Machine-learning estimates, not calculations

1. cubic BAs (F-43m), Si on As's site next to Zn on B's site: ML-predicted hybrid DFT (HSE06) pair binding energy (isolated defects minus complex) for neutral defects 1.11 eV
2. monoclinic zirconium(IV) oxide (P2_1/c), Sc-for-Zr substitution next to a Se-for-O substitution: ML-hybrid DFT (HSE06) pair binding energy (isolated defects minus complex) for Sc_Zr^- + Se_O^2+ -> (Sc_Zr–Se_O)^+ 0.89 eV
3. 3C-SiC (F-43m), Al on Si's site next to Ge on C's site: estimated hybrid DFT (HSE06) pair binding energy (isolated defects minus complex) for Al_Si^0 + Ge_C^+ -> (Al_Si–Ge_C)^+ 0.92 eV
4. polar orthorhombic hafnium(IV) oxide (Pca2_1), interstitial N (N_i) diffusion, q = +3: ML-predicted DFT (r2SCAN) migration barrier 0.94 eV
5. Cu2O (Pn-3m), Cl on O's site next to interstitial vanadium (V, which isn't a vacancy): ML-hybrid DFT (HSE06) (remark: shallow levels aren't counted) (3+/+) transition level above the valence band 0.13 eV
6. gallium mononitride, C-for-N substitution next to an interstitial F atom: ML-estimated hybrid DFT (HSE06) pair binding energy (isolated defects minus complex) for neutral defects 1.78 eV
7. zinc-blende GaAs (F-43m), vacancy of Ga next to interstitial F: ML-predicted hybrid DFT (HSE06) pair binding energy (isolated defects minus complex) for V_Ga^2- + F_i^- -> (V_Ga–F_i)^3- 0.14 eV
8. alpha-aluminum(III) oxide (R-3c), Cd-for-Al substitution next to a vacancy on the O sublattice: ML-estimated hybrid DFT (HSE06) pair binding energy (isolated defects minus complex) for Cd_Al^- + V_O^2+ -> (Cd_Al–V_O)^+ 1.75 eV
9. α-quartz silicon(IV) oxide (P3_221), P-for-Si substitution next to a Zn-for-Si substitution: estimated hybrid DFT (HSE06) (remark: shallow levels aren't counted) acceptor ionization energy (0/-) 1.91 eV
10. 2H-tungsten(IV) selenide, P-for-W substitution next to a Sc-for-W substitution: ML-estimated hybrid DFT (HSE06) pair binding energy (isolated defects minus complex) for neutral defects 0.91 eV
11. ordered ferroelectric Hf0.5Zr0.5O2 (Pc), interstitial Cr (Cr_i) diffusion, q = +3: ML-predicted hybrid DFT (HSE06) migration barrier 2.73 eV
12. cubic Sc2O3 (Ia-3), Mg on Sc's site next to interstitial vanadium (V, which isn't a vacancy): ML-predicted hybrid DFT (HSE06) pair binding energy (isolated defects minus complex) for Mg_Sc^- + vanadium_i^3+ -> (Mg_Sc–vanadium_i)^2+ 1.39 eV
13. elemental silicon, Zr at a substitutional site next to an interstitial H atom: ML-hybrid DFT (HSE06) (remark: shallow levels aren't counted) (+/-) transition level above the valence band 0.7 eV
14. h-boron nitride, Be-for-B substitution next to an interstitial F atom: ML-estimated hybrid DFT (HSE06) pair binding energy (isolated defects minus complex) for Be_B^- + F_i^+ -> (Be_B–F_i)^0 2.26 eV
15. monoclinic gallium sesquioxide, C-for-Ga substitution next to a Mg-for-Ga substitution: ML-hybrid DFT (HSE06) pair binding energy (isolated defects minus complex) for C_Ga^2+ + Mg_Ga^0 -> (C_Ga–Mg_Ga)^2+ 0.72 eV
16. AlN (P63mc), S migration by the interstitial mechanism, wurtzite, charge +2: surrogate DFT (r2SCAN) migration barrier 1.72 eV
17. magnesium monoxide, interstitial Pt (Pt_i) diffusion, q = 0: estimated hybrid DFT (HSE06) migration barrier 0.87 eV
18. hexagonal La2O3 (P-3m1), Ta on La's site next to Y on La's site: ML-estimated hybrid DFT (HSE06) pair binding energy (isolated defects minus complex) for Ta_La^0 + Y_La^0 -> (Ta_La–Y_La)^0 0.17 eV
19. monoclinic indium gallium zinc oxide (P2/m), Li-for-Zn substitution next to a Zr-for-In substitution, an ordered alloy: estimated hybrid DFT (HSE06) (remark: shallow levels aren't counted) donor ionization energy (+/0) 2.71 eV
20. fluorite-type calcium difluoride (Fm-3m), interstitial Pt (Pt_i) diffusion, q = 0: ML-DFT (r2SCAN) migration barrier 1.06 eV